Predictions of a model fitted to DFT.

ML-DFT-r2SCAN run on Y₂Pt₂In₃ (C2/m, #12) finished: B_0 = 99 GPa